Machine-learning estimates, not calculations

## bixbyite In2O3 (space group Ia-3), Ag_In-Sc_In complex
estimated HSE06 results
complex binding energy, Ag_In(-1) + Sc_In(0) → Ag_In–Sc_In(-1): 0.21 eV

## 2H-WSe2, single La atom replacing W immediately neighbouring one Ta atom in place of a host W atom
ML-HSE06 results
remark: shallow levels aren't counted
+1/0 level, VBM-referenced: 0.1 eV